Al2Cu31Ir2O24 (space group R-3m) by ML-r2SCAN meta-GGA -> degree of spin polarization of the current -77 %
Cu2NbF6 (space group C2/c) by ML-r²SCAN+U+rVV10 -> degree of spin polarization of the current 53 %